Estimates, from a fitted model

Columns: ML-estimated enthalpy of formation from the elements [eV/atom]; ML-estimated Debye characteristic temperature [K]
Be$_2$IrO$_4$ -2.1 550
FeV$_7$ -0.08 440
TaMg$_2$ 0.09 300
Zn$_2$Sb -0.04 200
SbSe -0.23 190
SrRu$_3$O$_7$ -1.6 400
AlVO$_4$ -2.8 640
Ca$_3$P$_2$ (P4$_2$/nmc) -1.3 360
CsCr$_3$Cl$_{10}$ -1.6 220
Cs$_3$SrH$_5$ -0.39 170
TiPd$_{12}$ -0.18 290
Sc$_3$Ru$_2$ -0.53 320
TbAs$_2$ (Fd-3m) -1.1 280
LiBrO$_3$ -0.74 320
Ba4Al11 -0.27 310
La$_2$Si$_3$O$_9$ (I2$_1$3) -3.5 450
BaFe$_2$F$_8$ -3.0 320
Tl2PdI4 -0.49 94
NdCo2Si8 -0.42 560
TmRe$_3$As$_8$ -0.35 350
FeAgC$_2$ 0.45 350
Ca$_7$Mn$_3$ 0.01 250
Nb0.6Ta0.4B1.92 -0.72 740
Tb3InO6 -3.4 390